All values below are estimates from a machine-learned model of what the named method would give, not calculations or measurements. Some random noise has been added.

Next is monolayer MoS2 with a single Mo vacancy sitting right next to Hf substituting for Mo (remark: all defects neutral), where ML-estimated HSE06 puts the defect-pair binding energy at about 0.42 eV.
For RuAl(110) bonded to rock salt-type NaCl(110) with 11.0 F atoms per square nanometre in between (remark: not checked against measurements), we find the ML-estimated r2SCAN relaxed separation energy per unit area to be 0.2 J/m².
This section concerns NiAl(110)/FeB-type TiB(101) with C at an areal density of 14.4 nm^-2 between film and substrate (remark: not checked against measurements), whose relaxed work of separation (impurity left on the energetically preferred surface) in ML-estimated r2SCAN is 2.0 J/m2.
ML-estimated HSE06 | a single SiTeV defect in germanium (remark: all defects neutral) | total cluster binding energy | about 2.21 eV
Estimated relaxed film-substrate work of separation for Ti2N(110) (anti-rutile structure) covered first with 6.3e14 S atoms per square centimetre and then with NiAl(110) (remark: not checked against measurements) (ML-estimated r2SCAN): 0.4 J/m².
Here the defect-pair binding energy (all species neutral, positive for attraction) for a pair of adjacent defects in rutile GeO2 comprising Be occupying one Ge site and a single S atom replacing O is given by ML-estimated HSE06 as 2.4 eV.
As for the vanadium interstitial at the interface of Si(001) with an overlayer of W (remark: an idealized interface), the energy of segregation (dopant at the optimal interface site minus dopant in the semiconductor) with ML-estimated r2SCAN comes out at -2.2 eV.
In the case of the Bi(0001)-on-Mo-ended MoB2(0001) (rhombohedral MoB2 structure) interface carrying B at 2.14 monolayer coverage (remark: not checked against measurements), the relaxed separation work from ML-estimated r2SCAN is 1.0 J/m2.
